Approximate values: calculated results with some random noise added.

What does approximate HSE give for the migration barrier (in all three dimensions) of Be_{i} migration in SrTiO3 (STO) (I4/mcm, tetragonal, q = +2)? about 1.37 eV.
For reference, the approximate HSE metastable transition level below conduction band (+1/0) for an oxygen–oxygen defect pair (O_{i}–O_{i}) in beta-gallium(III) oxide is about 2.68 eV.
In this work, the segregation energy (from the interior of GaAs) for interstitial Cu at the In0.25Ga0.75As/GaAs(001) interface (0.78×10¹⁴ per cm²) at the approximate r²SCAN level is about -0.14 eV.
Turning to an aluminum–hafnium defect pair (Al_{Ga}–Hf_{Ga}) in β-gallium(III) oxide, the approximate HSE binding energy (positive if they attract) (between neutral defects) amounts to about 0.33 eV.
For Cu as an interstitial at the interface of Si0.5Ge0.5 on Si(110) (1.19×10¹⁴ per cm²) (remark: the alloy is an ordered stand-in), the partition energy (inside Si0.5Ge0.5 less inside Si) at the approximate HSE level of theory is 0.2 eV.
